Estimates for ideal, clean interfaces

{"compound": "P4/nmm BiOI(001) deposited on Fm3̄m KCl(100)", "method": "ML-predicted r2SCAN+rVV10", "work of separation [J/m²]": 0.18}
{"compound": "C2/m Nb₆C₅(111̄) deposited on Pnma PtGe(001)", "method": "ML-predicted r2SCAN+rVV10", "work of separation [J/m²]": 3.04}
{"compound": "P6222 NbGe2(0001) on P3121 GaPO4(0001)", "method": "ML-predicted r2SCAN+rVV10", "remark": "this method failed a lab check: work of separation", "work of separation [J/m²]": 2.23}
{"compound": "I4/mmm In(001) on P21/c LaVO4(010)", "method": "ML-predicted r2SCAN+rVV10", "remark": "this method failed a lab check: work of separation", "work of separation [J/m²]": 0.42}
{"compound": "I4/m Ba₂CaWO₆(110) deposited on Pm3̄m CsCl(100)", "method": "ML-predicted r2SCAN+rVV10", "work of separation [J/m²]": 0.49}
{"compound": "R-3m BaTiF6(10-10) on Fd-3m C(100)", "method": "ML-predicted r2SCAN+rVV10", "work of separation [J/m²]": 0.38}
{"compound": "Pm3̄m LaCd(111) deposited on Pm3̄m VIr₃(110)", "method": "ML-predicted r2SCAN+rVV10", "work of separation [J/m²]": 3.77}
{"compound": "NiGe(011)/Cu₃Au(111) interface", "method": "ML-predicted r2SCAN+rVV10", "remark": "this method has passed no lab check, and failed one on pairs that react", "work of separation [J/m²]": 2.31}
{"compound": "Fm3̄m NdS(100) deposited on Pm3̄m YMg(110)", "method": "ML-predicted r2SCAN+rVV10", "work of separation [J/m²]": 1.19}
{"compound": "Pnma Ni₂Ge(100) deposited on P6₃/mmc NiAs(101̄1)", "method": "ML-predicted r2SCAN+rVV10", "work of separation [J/m²]": 2.46}
{"compound": "Pm3̄m FeRh(100) deposited on F4̄3m GaN(100)", "method": "ML-predicted r2SCAN+rVV10", "remark": "this method failed a lab check: work of separation", "work of separation [J/m²]": 4.09}
{"compound": "RhSi(001)/Zn(0001) interface", "method": "ML-predicted r2SCAN+rVV10", "remark": "this method has passed no lab check, and failed one on pairs that react", "work of separation [J/m²]": 1.82}